| compound | symmetry | method | highest figure of merit for piezoelectric energy harvesting [GPa] |
|---|---|---|---|
| BaCa3Ge2 | No. 26 | ML-r2SCAN | 0.45 |
| Zn4CdSe5 | No. 156 | ML-r2SCAN+rVV10 and r2SCAN | 0.40 |
| Bi3ScO6 | No. 36 | ML-r2SCAN | 8.14 |
| Mg2TeS | No. 122 | ML-r2SCAN+rVV10 and r2SCAN | 0.99 |
| MgCdTeSe | No. 4 | ML-r2SCAN+rVV10 and r2SCAN | 0.71 |
| Mg2SSe | No. 8 | ML-r2SCAN+rVV10 and r2SCAN | 1.96 |
| Ni3Er4O9 | No. 155 | ML-r2SCAN | 0.60 |
| Zn2InAlSeS3 | No. 1 | ML-r2SCAN | 1.05 |
| Ca2MgSbAs | Cmc21 | ML-r2SCAN+rVV10 and r2SCAN | 1.31 |
| CaYAl3O7 | No. 35 | ML-r2SCAN | 6.39 |
| LiBePS4 | I-4 | ML-r2SCAN | 0.64 |
| Ag2MgZn3Ga2S8 | No. 1 | ML-r2SCAN | 0.84 |